Estimates, from a fitted model

# ML-estimated formation enthalpy [eV/atom]; ML-estimated Debye temperature θ_D [kelvin]; ML-estimated thermal conductivity [W/m·K]; ML-estimated hardness [GPa]
Au5InP is -0.08 130 22 1.8
Cs2Mg2RuCl10 is -1.79 170 0.9 1.4
BiSiF₇ is -2.89 270 1.2 2.5
NaFe₂ is 0.23 310 16 3.0
Cs₄Li₃Zr₂Br₁₅ is -1.91 140 0.39 0.78
lanthanum gadolinium oxide is -3.78 380 2.1 5.9
NaReS₄ is -0.59 190 2.2 1.6
AgHF2 is -1.38 170 1.1 0.79